Predictions of a model fitted to DFT for possibly hypothetical materials (not simulated directly)

rhombohedral tristrontium tungstate (Sr₃WO₆) (R-3), Br on the O site, in the growth that favours it most | ML-r2SCAN with HSE06 band edges (remark: further charges may be stable) | formation energy with the Fermi level at midgap 0.41 eV
trigonal GaAl₃Te₄ (P3m1), Te monovacancy | ML-HSE06 (remark: further charges may be stable) | transition level ε(+/0) measured from the VBM 0.07 eV
body-centered tetragonal indium, dilute Ta impurity | ML-r2SCAN | enthalpy of solution from the pure element 1.89 eV
non-crystalline germanium-tellurium-sulfur (18 at.% Ge, 17 at.% Te and 65 at.% S) | ML-r2SCAN+D3 (remark: a learned potential made the glass) | E_form -0.10 eV atom⁻¹